Estimated by a model fitted to DFT

At the ML-predicted r2SCAN+rVV10 level, YbIn(100) covered by ZrMo2(110) shows a work of interfacial separation of 3.1 J/m2.

According to ML-predicted r2SCAN+rVV10, TiIr3(110) covered by nickel subsulfide (01-12) has a work of interfacial separation of 4.6 J/m2.

According to ML-predicted r2SCAN+rVV10, zinc telluride (100) covered by boron phosphide (100) has a work of interfacial separation of 2.2 J/m2.

At the ML-predicted r2SCAN+rVV10 level, Fm-3m ThGe(100) on Fm-3m ScSe(100) shows a work of interfacial separation of 0.9 J/m2.

At the ML-predicted r2SCAN+rVV10 level, Mg(0001) on Cu2O(111) (cuprite structure) (remark: this method failed a lab check: a work of adhesion's change between two substrates) shows a work of separation (WoS) of 2.3 J/m2.

At the ML-predicted r2SCAN+rVV10 level, P-6m2 MoC(10-10) on Fm-3m LaN(100) (remark: this method failed a lab check: work of separation) shows a work of interfacial separation of 1.7 J/m2.

According to ML-predicted r2SCAN+rVV10, hafnium nitride (100) covered by Ni3Sn4(100) has a work of interfacial separation of 2.8 J/m2.

According to ML-predicted r2SCAN+rVV10, zinc diselenide (110) covered by TaMoN(001) (remark: this method failed a lab check: work of separation) has a work of interfacial separation of 1.4 J/m2.

At the ML-predicted r2SCAN+rVV10 level, barium cerate (001) covered by tin(110) (remark: this method failed a lab check: work of separation) shows a work of interfacial separation of 0.9 J/m2.

According to ML-predicted r2SCAN+rVV10, zinc germanium arsenide (110) covered by ytterbium disilicide (10-11) (remark: this method failed a lab check: work of separation) has a work of interfacial separation of 1.3 J/m2.

At the ML-predicted r2SCAN+rVV10 level, praseodymium oxyiodide (001) covered by scandium trialuminide (111) (remark: this method failed a lab check: work of separation) shows a work of interfacial separation of 0.3 J/m2.

At the ML-predicted r2SCAN+rVV10 level, Immm LiC(011) on P-3m1 MgCl2(0001) shows a work of interfacial separation of 0.2 J/m2.